Neural-network predictions for materials that may not exist:

[ML-r²SCAN+rVV10] C16H8S3 (Pmn21), (010) surface: surface energy = 0.11 J/m2
[ML-r²SCAN+rVV10] Zn4TlP3 (0001) (R-3m): surface energy = 0.35 J/m2
[ML-r²SCAN] KMg19N30 (0001) (P-62m): surface energy = 0.61 J/m2
[ML-r²SCAN] Co4Cu4Cd (I4/mmm), (110) surface: surface energy = 1.57 J/m2
[ML-r²SCAN] Mg2ZrAlB8 (102) (P2/m): surface energy = 2.09 J/m2
[ML-r²SCAN] Na2YScTe4 (P-3m1), (0001) surface: surface energy = 0.41 J/m2
[ML-r²SCAN] Hf6MnSn2 (10-10) (P-62m): surface energy = 1.63 J/m2
[ML-r²SCAN] Ba2Ta5O9 (P4/mmm), (100) surface: surface energy = 1.41 J/m2
[ML-r²SCAN+rVV10] PtBi5 (Cm), (20-1) surface: surface energy = 0.42 J/m2
[ML-r²SCAN] PtTiAl6 (0001) (P63/mmc): surface energy = 1.26 J/m2
[ML-r²SCAN+rVV10] Mg3CrCd3Po7At (0001) (R3m): surface energy = 0.22 J/m2
[ML-r²SCAN] Ta19C20 (001) (I4/m): surface energy = 1.66 J/m2